A machine-learned model estimated all of the following values to approximate the stated functional; they are not calculations or measurements. Some random noise has been added.

When one Cd atom in place of a host Ge atom with Pd at a site normally held by Ge as its nearest neighbour in SiGe (F-43m) is treated with ML-estimated HSE06, the binding energy (neutral pair relative to its separate neutral parts, positive if bound) is 0.76 eV.
If you need the work of separation (relaxed separated slabs minus the joined interface, per unit area, with the impurity on its preferred side) for the Al(111)/Li2O(111) (antifluorite structure) interface after the addition of B at an areal density of 3.2 nm^-2 (remark: this method failed a lab check: a work of adhesion's change between two substrates), ML-estimated r2SCAN+rVV10 gives 1.1 J/m².
For the defect-pair binding energy (all species neutral, positive for attraction) for a pair of adjacent defects in silicon comprising an interstitial Co atom and substitutional Na on the Si site, the ML-estimated HSE06 value is 2.5 eV.
Using ML-estimated r2SCAN, we find that the bulk-to-interface segregation energy for one Ti atom in an interstitial position in the interfacial region of Cu (fcc)/Ge(110) (remark: an idealized interface) is about -2.1 eV.
In this work, the interface segregation energy (lowest-energy interface site minus semiconductor bulk site) for substitutional Si sitting between the Cr (bcc) film and the Ge(001) surface (remark: an idealized interface) at the ML-estimated r2SCAN level is about -0.31 eV.
In this work, the relaxed work of separation (cost per unit area of detaching the film, with the impurity on the more favourable face) for the Sn(100)/wolframite-type ZnWO4(010) boundary decorated with Si at 0.90 monolayer coverage (remark: not checked against measurements) at the ML-estimated r2SCAN level is about 0.6 J/m2.
Property: pair binding strength (energy by which the neutral pair lies below its separate neutral constituents); system: substitutional H on the O site with the O vacancy as its nearest neighbour in zircon, ZrSiO4; ML-estimated HSE06 value: 1.7 eV.
For a system consisting of the ZrGa/Si(110) heterointerface hosting a substitutional Bi atom (remark: an idealized interface), the ML-estimated r2SCAN segregation energy per dopant atom is -0.9 eV.
For a monovacancy with four Sn substituted in its first shell in germanium with an extra Na atom between lattice sites attached, the capture energy (drop in energy on adding one neutral interstitial to the neutral cluster) at the ML-estimated HSE06 level of theory is about 0.6 eV.
For interstitial Zr at the interface of Si(110) with an overlayer of WB (remark: an idealized interface), the ML-estimated r2SCAN interface segregation energy (lowest-energy interface site minus semiconductor bulk site) is -3.2 eV.
The ML-estimated HSE06 data give the pair stabilization energy (energy saved by combining two neutral defects into a neutral complex) for the 1NN complex of Cr at a site normally held by Ga with the Se_As substitutional defect in InGaAs2 (P-4m2) as 0.7 eV.
For interstitial Ru trapped by a vacant site bordered by three Ge in substitutional positions in Si (Fd-3m) (remark: all defects neutral), the interstitial trapping energy at the ML-estimated HSE06 level of theory is 3.96 eV.
Checked the ML-estimated HSE06 association energy (energy released on pairing, with all species neutral) for the V_S defect immediately neighbouring the C_W substitutional defect in monolayer WS2 and got 1.8 eV.
Result for Fe on the In sublattice adjacent to one H atom in place of a host As atom in In0.5Ga0.5As, with In and Ga in alternate (001) planes (the real alloy is mostly random), ML-estimated HSE06 level, binding energy (energy released when two neutral defects form a neutral pair): -0.2 eV.
At the ML-estimated HSE06 level, the binding energy (neutral pair relative to its separate neutral parts, positive if bound) for the 1NN complex of a vacancy left by a missing Si atom with Mg on the Ge sublattice in SiGe, ordered as zinc blende (the real alloy is random) is 2.5 eV.
As for the nearest-neighbour configuration of interstitial Ti and C occupying one Cu site in cuprite Cu2O (remark: all defects neutral), the pair binding energy with ML-estimated HSE06 comes out at 1.5 eV.
